Surrogate-model predictions

{"compound": "trigonal Ni2In3(01-11)/rutile RuO2(110)", "method": "ML-r²SCAN+rVV10", "work of separation [J/m²]": 1.9}
{"compound": "tetragonal Hf2Si(211)/cubic LaH2(111)", "method": "ML-r²SCAN+rVV10", "work of separation [J/m²]": 2}
{"compound": "Fm-3m Rh(111) on Fm-3m Au(110)", "method": "ML-r²SCAN+rVV10", "work of separation [J/m²]": 2.9}
{"compound": "Cmcm Pd3Te2(110) on R-3m NaLuS2(10-14)", "method": "ML-r²SCAN+rVV10", "remark": "this method failed a lab check: work of separation", "work of separation [J/m²]": 0.7}
{"compound": "CuPd(110) deposited on Li2CO3(001) (zabuyelite type)", "method": "ML-r²SCAN+rVV10", "remark": "this method failed a lab check: a work of adhesion's change between two substrates", "work of separation [J/m²]": 0.5}
{"compound": "δ-NbN(100)/hexagonal Dy(0001)", "method": "ML-r²SCAN+rVV10", "work of separation [J/m²]": 2.8}
{"compound": "cubic HoTl(110)/hexagonal Ta4AlC3(0001)", "method": "ML-r²SCAN+rVV10", "work of separation [J/m²]": 3.1}
{"compound": "rhombohedral MoS2(0001)/trigonal MgO2H2(0001)", "method": "ML-r²SCAN+rVV10", "work of separation [J/m²]": 0.3}